Crystal & Theory & Remark & Ideal work of separation [J m⁻²] \\
\hline
trigonal HfS$_{2}$ (0001) deposited on monoclinic ScAl$_{3}$N$_{4}$ (010) [wurtzite (11-20)] & ML-r2SCAN+rVV10 & this method failed a lab check & 0.4 \\
α-Al (111) deposited on orthorhombic W$_{2}$C (010), fit 2 & ML-r2SCAN+rVV10 & this method failed a lab check & 4.0 \\
orthorhombic ZrSi (001) deposited on tetragonal SnF$_{4}$ (001) & ML-r2SCAN+rVV10 & this method failed a lab check & 1.6 \\
cubic Cu$_{3}$NbSe$_{4}$ (110) deposited on cubic BaSnO$_{3}$ (110), fit 2 & ML-r2SCAN+rVV10 & this method failed a lab check & 1.0 \\
cubic LaRu$_{2}$ (111) deposited on proustite Ag$_{3}$AsS$_{3}$ (11$\bar{2}$0) & ML-r2SCAN+rVV10 & this method failed a lab check & 2.6 \\
hexagonal NiSb (10$\bar{1}$0) deposited on tetragonal Zn$_{3}$P$_{2}$ (001) & ML-r2SCAN+rVV10 & this method failed a lab check & 0.9 \\
tetragonal Pb$_{2}$ZrTiO$_{6}$ (110) [perovskite (100)] deposited on olivine-type BeAl$_{2}$O$_{4}$ (100) & ML-r2SCAN+rVV10 & this method failed a lab check & 2.5 \\
cubic MgS (100) deposited on rhombohedral La$_{4}$Ti$_{3}$O$_{12}$ (0001) & ML-r2SCAN+rVV10 & this method failed a lab check & 0.9 \\
tetragonal Ta$_{2}$B (101) deposited on orthorhombic Sr$_{3}$GeO (100) & ML-r2SCAN+rVV10 & this method failed a lab check & 1.8 \\
orthorhombic SiSe$_{2}$ (100) deposited on orthorhombic RuSb$_{2}$ (010), fit 2 & ML-r2SCAN+rVV10 & this method failed a lab check & 0.2 \\
rhombohedral RbNdSe$_{2}$ (0001) deposited on tetragonal CuGaSe$_{2}$ (110) & ML-r2SCAN+rVV10 & this method failed a lab check & 0.2 \\
orthorhombic SnS (100) deposited on orthorhombic Pt$_{3}$Ge$_{2}$ (100) & ML-r2SCAN+rVV10 & this method failed a lab check & 1.4 \\